Surrogate-model predictions

- Pa-3 PdSb2(110) on Fm-3m SrSe(100): ML-estimated r²SCAN+rVV10 (remark: this method failed a lab check: work of separation) work of separation W_sep 0.62 J m⁻²
- antifluorite Rh₂P (111) grown on orthorhombic Ca₃GeO (110): ML-estimated r²SCAN+rVV10 (remark: this method failed a lab check: work of separation) work of separation W_sep 2.14 J m⁻²